Estimates, from a fitted model

For each compound: ML-estimated elastic stiffness constant C44 [gigapascals]; ML-estimated linear thermal expansivity [10⁻⁶ K⁻¹]; ML-estimated volume per atom [Å³]; ML-estimated formation enthalpy [eV/at.]
Os0.97Fe0.03 = 272, 5.5, 14.0, -0.02
Mo₀.₆V₀.₄ = 67, 7.1, 14.8, -0.11
Li6HgCl8 = 14.5, 38.9, 19.4, -1.8
Ti₂Pr₂Se₇ = 29.1, 15.2, 23, -1.6
ErNaF4 = 32.7, 17.3, 12.6, -4.0
Nb₃Si₃Os₃Au₂ = 96, 8.4, 15.1, -0.38
Cu₂VAl = 111, 13.7, 13.1, -0.11
Sr₀.₉₇Ba₀.₀₃SiO₃ = 49.6, 11.7, 14.4, -3.4
Ti₀.₉Ni₀.₁Si₁.₉₇ = 104, 11.1, 14.0, -0.57
Y₂ZnF₈ = 39.0, 12.6, 12.5, -3.9
Zn₀.₆₉₅₆Co₀.₀₄₄₄Fe₀.₁₈Mg₀.₀₈Al₁.₉₉O₄ = 141, 6.6, 9.6, -3.0
Cr2Ge = 70, 16.5, 13.0, -0.12
BaBrCl = 13.6, 29.5, 31, -2.8
CrTaHf = 52, 7.1, 17.5, -0.09
Tb₀.₀₃Er₀.₉₇Si₁.₆₇ = 63, 12.5, 18.6, -0.68
TmRu4 = 78, 8.2, 16.1, -0.11
PbMg0.47Nb0.53O3 = 72, 8.2, 13.0, -2.2
Zr₀.₉₂W₀.₀₈ = 33.4, 8.0, 23, -0.04
SrBr₂O₆ = 17.0, 33.6, 16.4, -0.8
Gd₄.₈₆Ga₃.₁₄O₁₂ = 61, 7.9, 14.1, -3.2
PdMn₂ (P6₃/mmc) = 81, 15.6, 14.7, -0.28
Al₀.₉₈Ba₀.₀₂CO₃ = 53, 10.8, 9.3, -2.4
GaZn₃P₃ = 37.7, 10.0, 18.8, -0.39
MgMn3Co2Si4O15 = 68, 7.5, 10.6, -2.6